Rough figures, taken from calculations and perturbed at random

Formula; Space group; System; Theory; Remark; Result
bixbyite In2O3; Ia-3; 1NN complex of the C-on-O substitution with C substituting for O; approximate HSE06; "C_O–C_O(+6) may not be converged; a level of C_O–C_O may be missing"; +6/+4 level relative to the VBM 0.17 eV
rock-salt MgO; -; N on O's site next to a vacancy of O; approximate HSE06; -; ε(+1/0) − E_V 2.78 eV
hexagonal La2O3; -; Hf at a La site next to an extra, interstitial H atom; approximate HSE06; "a level of Hf_La–H_i(-1) may be missing; a level of Hf_La–H_i(-2) may be missing"; E(-1/-2) − E_VBM 5.28 eV
4H-SiC; P63mc; Al on Si's site next to vanadium (V, which isn't a vacancy) on Si's site; approximate HSE06; -; E(−/2−) - E_VBM 2.63 eV
w-AlN; -; magnesium in place of one aluminum atom paired with a missing nitrogen atom; approximate HSE06; -; transition level above valence band (-1/-2) 5.64 eV
α-Al2O3; -; Ca atom occupying an Al site; approximate HSE06; -; location of ε(+1/0) above the valence band edge 0.28 eV
β-Si3N4; -; first-neighbour pair formed by substitutional B on the Si site and the N vacancy; approximate HSE06; "B_Si–v_N(-2) has rearranged away from the named sites; B_Si–v_N(-4) can rearrange into a lower defect; the host may rearrange around B_Si–v_N(-4); B_Si–v_N(-4) may not be converged"; thermodynamic charge transition level (-2/-4) from the valence band 5.72 eV
diamond; -; complex of Si substituting for C and a C_i interstitial; approximate HSE06; -; +1/0 ionization level above the VBM 0.94 eV
monoclinic HfO2; -; H at an interstitial site paired with N at a site normally held by O at nearest-neighbour distance; approximate HSE06; -; +2/0 ionization level above the VBM 1.1 eV
C-type Y2O3; -; nearest-neighbour configuration of the Ca-on-Y substitution and interstitial H; approximate HSE06; -; +1/0 level, VBM-referenced 0.24 eV
HfZrO4; Pc; 1NN complex of an extra H atom between lattice sites with Mg occupying one Hf site, an ordered alloy; approximate HSE06; the host may rearrange around Mg_Hf–H_i(+1); transition level above valence band (+1/-1) 0.83 eV
alpha-quartz SiO2; -; As_Si-F_i complex; approximate HSE06; the host may rearrange around As_Si–F_i(-2); ε(0/-2) referenced to the valence band edge 5.96 eV
zinc-blende GaAs; -; single Ga atom replacing As adjacent to one Ga atom in place of a host As atom; approximate HSE06; -; transition level for +1/0 relative to the VBM 0.22 eV
zinc-blende InP; F-43m; sulfur on the phosphorus site paired with an indium vacancy; approximate HSE06; S_P–v_In can rearrange into a lower defect; (-1/-2) level measured from the valence band maximum 0.91 eV
wurtzite GaN; P63mc; 1NN complex of a single Fe atom replacing Ga with the Sc_Ga substitutional defect; approximate HSE06; -; +1/0 charge-state transition energy above the VBM -0.2 eV
bulk 2H-MoS2; -; interstitial H adjacent to Cl substituting for S; approximate HSE06; -; thermodynamic charge transition level (0/-1) from the valence band 0.82 eV
monoclinic ZrO2; -; complex of a vacant Zr site and the H interstitial at nearest-neighbour separation; approximate HSE06; the host may rearrange around v_Zr–H_i(0); thermodynamic charge transition level (0/-3) from the valence band 2.47 eV
cubic CaF2; -; complex of the calcium vacancy and an extra, interstitial fluorine atom; approximate HSE06; v_Ca–F_i(-3) may not be converged; thermodynamic charge transition level (-2/-3) from the valence band 3.19 eV
BN; F-43m; nearest-neighbour pair of one H atom in an interstitial position and C substituting for B; approximate HSE06; -; location of ε(+1/0) above the valence band edge 2.94 eV
rutile GeO2; -; one Sb atom in place of a host Ge atom and the Ge vacancy on neighbouring sites; approximate HSE06; "the host may rearrange around Sb_Ge–v_Ge(+1); the host may rearrange around Sb_Ge–v_Ge(0)"; transition level above valence band (+1/0) 1.32 eV
bulk 2H-WSe2; -; first-neighbour pair formed by the Cl-on-Se substitution and the V_Se defect; approximate HSE06; -; transition level above valence band (+1/0) 0.43 eV
crystalline InGaZnO4, with Ga and Zn ordered in rows; -; complex of a single Hf atom replacing In and the V_In defect at nearest-neighbour separation; approximate HSE06; Hf_In–v_In can rearrange into a lower defect; E(-1/-2) − E_VBM 1 eV
diamond cubic Si; -; single Pt atom replacing Si in the first coordination shell of interstitial Na; approximate HSE06; -; +2/+1 thermodynamic level (from VBM) -0.22 eV
zinc-blende CdTe; -; Ag on Cd's site next to Na on Cd's site; approximate HSE06; -; 0/-2 ionization level above the VBM 0.56 eV
CuAu-type InGaAs2; -; nearest-neighbour configuration of the H interstitial and one Si atom in place of a host In atom, an ordered alloy; approximate HSE06; -; +2/0 level, VBM-referenced 0.46 eV
β-Ga2O3; C2/m; Si occupying one Ga site and a single O vacancy side by side; approximate HSE06; Si_Ga–v_O(+3) has rearranged away from the named sites; ε(+3/+1) referenced to the valence band edge 3.13 eV
cubic GaP; -; nearest-neighbour pair of Cd occupying one Ga site and the Zn_Ga substitutional defect; approximate HSE06; -; location of ε(0/-1) above the valence band edge 0 eV
rhombohedral LaAlO3; -; Ca_La-Sr_La complex; approximate HSE06; -; location of ε(+1/0) above the valence band edge -0.03 eV
hafnon (HfSiO4); -; first-neighbour pair formed by La at a site normally held by Hf and La at a site normally held by Hf; approximate HSE06; -; -1/-2 ionization level above the VBM 0.65 eV
Si2N2O; Cmc21; single B atom replacing Si and Al on the Si sublattice on neighbouring sites; approximate HSE06; -; location of ε(0/-1) above the valence band edge 0.93 eV
cubic Sc2O3; -; Zr substituting for Sc next to a vacant O site; approximate HSE06; -; +3/+2 thermodynamic level (from VBM) 2.88 eV